Within ML-HSE06 + SOC, the InxGa1−xN (x = 0.375)/AlxGa1−xN (x = 0.5625) interface grown on In0.0625Al0.6875Ga0.25N(0001) (remark: this method failed a lab check) is found to have a conduction band discontinuity ΔEc (positive if higher in Al0.5625Ga0.4375N) of 1.63 eV.
Within ML-HSE06 + SOC, Hg0.6875Cd0.0625Mg0.25S0.6875Te0.3125/CdS on InP(110) (remark: this method failed a lab check) is found to have a conduction band discontinuity ΔEc (positive if higher in CdS) of 0.40 eV.